Neural-network predictions for known or invented materials:

Q: What does ML-DFT-r2SCAN give for CaSi on AlSb(001)?
A: The interface energy E<sub>int</sub> is -0.2 J/m2.

Task: estimate the ML-DFT-r2SCAN result for HfNiPd (space group I4mm).
Answer: plasma energy 4.4 eV

Task: estimate the ML-r²SCANh result for Tb<sub>2</sub>H<sub>5</sub>C<sub>2</sub>N<sub>2</sub>O<sub>3</sub> (space group P2<sub>1</sub>).
Answer: static dielectric constant 8

Task: estimate the ML-r²SCAN+rVV10 result for cubic Mg<sub>2</sub>Sn (110) covered by tetragonal AlGaAs<sub>2</sub> (001) [zincblende (100)], coincidence cell 2 (remark: this method failed a lab check).
Answer: work of separation per unit area 0.8 J/m2

Task: estimate the ML-r²SCAN+rVV10 result for BaCuAsSe4 (space group I-4, tetragonal) (remark: without LO-TO splitting).
Answer: top zone-centre optical mode 271 1/cm

Q: What does ML-r²SCAN+D3 give for amorphous Sb16Si18As9Se57 (remark: a learned potential made the glass)?
A: The formation energy is -0.3 eV/atom.

Q: What does ML-DFT-HSE06 give for TeCrSnSe<sub>3</sub> (space group Cmcm)?
A: The estimated bandgap is 0.0 eV.

Q: What does ML-r²SCAN+U give for CsCeTa<sub>3</sub>Ti<sub>2</sub>O<sub>13</sub> (space group Cmc2<sub>1</sub>) (absolute temperature 300 K)?
A: The lattice thermal conductivity κ<sub>pure</sub> of isotopically pure material is 2.8 W/m·K.

Task: estimate the ML-RPBE result for the SnAs<sub>3</sub> (0001) surface (space group R-3m).
Answer: RPBE adsorption energy of H 0.3 eV

Task: estimate the ML-r²SCANh result for TlPuVO<sub>6</sub> (space group C2).
Answer: estimated bandgap 2.4 eV

Task: estimate the ML-HSE06+SOC result for the GaAs–MgTe<sub>0.3125</sub>Se<sub>0.6875</sub> heterointerface grown on GaAs(001) (remark: this method failed a lab check).
Answer: CBO (MgSe<sub>0.6875</sub>Te<sub>0.3125</sub> relative to GaAs) 0.3 eV

Task: estimate the ML-DFT-r2SCAN result for the CaGeO<sub>3</sub> (012) surface (space group P2<sub>1</sub>/c) (from the bulk band edges).
Answer: ionization energy 7.1 eV

Task: estimate the ML-r²SCAN+rVV10 result for the Y<sub>2</sub>CuSb<sub>4</sub> (112) surface (space group P-4m2).
Answer: work function 4.4 eV

Task: estimate the ML-r²SCAN+rVV10 result for a-In<sub>35.1</sub>Si<sub>2.8</sub>Ga<sub>1.6</sub>O<sub>60.6</sub> (remark: a learned potential made the glass).
Answer: Young's modulus 106 GPa

Task: estimate the ML-r²SCAN with HSE06 band edges result for N on O's site in Y4GeO4 (space group Cmcm) (in the growth that favours it most) (remark: further charges may be stable).
Answer: formation energy with the Fermi level at midgap -0.2 eV

Task: estimate the ML-r²SCAN+rVV10 result for a-In<sub>31.2</sub>Hf<sub>7.3</sub>O<sub>61.5</sub> (remark: a learned potential made the glass).
Answer: mass density 7.4 g/cm³